To the reader: each result here is what a machine-learned model estimates the named functional would give, not a calculation or measurement. Some random noise has been added.

The entry for the Ta(110)/TiB(101) (FeB structure) junction incorporating 7.2 atoms of Al per square nanometre (remark: this method has passed no lab check, and failed one on pairs that react) records the ML-predicted r2SCAN+rVV10 relaxed work of separation (impurity left on the energetically preferred surface) as 4.0 J/m2.
[ML-predicted r2SCAN] The work of separation (relaxed, with the impurity staying on whichever surface gives the lower energy) for Rh(111) on α-cristobalite-type SiO2(111) with N at 2/3 monolayer coverage where the two meet (remark: not checked against measurements) is 0.4 J/m².
ML-predicted HSE06 puts the neutral-pair binding energy for one Ag atom in an interstitial position with the Zn-on-Mg substitution as its nearest neighbour in MgO at 1.6 eV.
The ML-predicted HSE06 prediction for the binding energy of the Zr-on-Si substitution with Y at a site normally held by Si as its nearest neighbour in SiGe (remark: all defects neutral) is 1.7 eV.
What does ML-predicted r2SCAN+rVV10 give for the work of separation after relaxation of an interface holding an amount of S equivalent to 2/3 ML between Au(111) and NiSi2(110) (fluorite structure) (remark: this method has passed no lab check, and failed one on pairs that react)? 0.7 J/m².
Using ML-predicted HSE06, we find that the neutral-pair binding energy (positive when the pair is more stable than its separate neutral parts) for a complex of the Ru-on-Sn substitution and the Cl interstitial at nearest-neighbour separation in rutile SnO2 is 1.1 eV.
Q: What is the ML-predicted r2SCAN segregation energy (negative when the best interface site is more stable than a site inside the semiconductor) for a single Pt interstitial in the interfacial region of Ti2Cu3/Si(001) (remark: an idealized interface)? A: about -3.12 eV.
Checked the ML-predicted r2SCAN minimum segregation energy (interface minus semiconductor interior, at the most favourable site) for Se occupying one Ge site at the interface between Sb and Ge(110) (remark: an idealized interface) and got about -1.97 eV.
Using ML-predicted r2SCAN, we find that the separation energy per unit area (after relaxation, impurity kept on the side that minimizes the energy) for HfSi(111) (FeB structure) covered first with O impurities at 3.1e14 cm⁻² and then with Zn(0001) (remark: not checked against measurements) is 1.1 J/m².
